Estimates from a network trained on simulations.

We ran ML-PBEsol on the (210) surface of VOs9As8 (P4/m) and found that its surface energy is 1.43 J/m2.

We ran ML-r²SCAN on lutetium magnesium selenide (Lu2MgSe4) (Fd-3m, cubic) and found that its hole mass is 0.85 m_e.

When the GeS (1 0 0) surface (P42/mmc, tetragonal) (from the bulk band edges) is calculated with ML-HSE06, the ionization energy is 4.87 eV.

When cerium cobalt germanide (CeCo2Ge2) (I4/mmm, tetragonal) is calculated with ML-r²SCAN, the shear modulus is 68 GPa.

We ran ML-r2SCAN+rVV10 on the Mg3Si4O10(OH)2 homobilayer (remark: this method failed a lab check) and found that its work of separation is 0.247 J/m².

When the orthorhombic PtGeSe(010)/tetragonal Cu2CdSiTe4(001) heterojunction is calculated with ML-r2SCAN+rVV10 with HSE06 band edges, the valence offset (film less substrate) is -0.24 eV.

We ran ML-r2SCAN+rVV10 on a (1 0 0) slab of strontium aluminum arsenide (Sr5Al2As6) (Pbam, orthorhombic) and found that its ionization energy is 2.80 eV.

We ran ML-r²SCAN on Ti3Re on amorphous ZrO2 (remark: a learned potential made the glass; this method failed a lab check) and found that its effective work function is 3.74 eV.

We ran ML-r²SCAN on the (101) surface of Fe5Si2B (I4/mcm) and found that its adsorption energy of H by r2SCAN is -0.65 eV.

We ran ML-HSE06 on the v(Se) defect in Hg2ZnSe2S (Cmc21, orthorhombic) (remark: further charges may be stable) and found that its transition level above valence band (0/-1) is 1.01 eV.

We ran ML-r2SCAN+rVV10 on the 1L-α-In2Se3 (octahedral In down)/Pd(111) interface and found that its unrelaxed work of separation is 1.64 J/m².

When Mo5Si3 on InGaAs2(110) is calculated with ML-r²SCAN, the interface energy is 1.56 J/m².

When the Au-Al compound Au2Al3 (P63/mmc, hexagonal) is calculated with ML-r²SCAN, the plasma frequency is 6.20 eV.

When cubic Cs2PbCl6(111) on a fluorite-type PtIn2(110) substrate is calculated with ML-r2SCAN+rVV10 (remark: this method failed a lab check), the work of separation is 1.06 J/m².

We ran ML-r2SCAN+rVV10 with HSE06 band edges on the 1L-WSe2/Rh(111) interface (remark: this method failed a lab check) and found that its electron barrier is 0.98 eV.

We ran ML-r2SCAN+rVV10 on Cs3Sn4Sb6As3 (Pmma, orthorhombic) and found that its bulk modulus is 20.7 GPa.

We ran ML-r2SCAN with HSE06 band edges on the Cu(i) defect in radium gold tin sulfide (RaAu2SnS4) (I222, orthorhombic) (Δμ at the growth limit of lowest defect ΔHf) (remark: further charges may be stable) and found that its formation energy with Fermi level in mid gap is 1.14 eV.

When Fe6GaSn (I41/amd) is calculated with ML-HSE06, the predicted band gap is 0.00 eV.

When CrTa on amorphous Al2O3 is calculated with ML-r²SCAN (remark: a learned potential made the glass), the unrelaxed work of separation is 2.83 J/m².

When tetragonal BaSe3(100) on a rhombohedral Bi2GeTe4(0001) substrate is calculated with ML-r2SCAN+rVV10 (remark: this method failed a lab check), the work of separation is 0.29 J/m².

We ran ML-r2SCAN+rVV10 on cubic AlAs(100) on a tetragonal AcOBr(001) substrate (remark: this method failed a lab check) and found that its work of separation is 0.48 J/m².

When a (1 1 2) slab of strontium platinum arsenide (Sr2Pt3As3) (Immm, orthorhombic) is calculated with ML-r²SCAN, the work function is 3.82 eV.

When lanthanum tin nitride (La2Sn3N6) (C2/m, monoclinic) is calculated with ML-HSE06, the predicted band gap is 2.24 eV.

We ran ML-r2SCAN with HSE06's shift on Si0.51Al0.39Zr0.1O0.67N0.76 glass (remark: a learned potential made the glass; this method failed a lab check) and found that its predicted Tauc gap is 3.89 eV.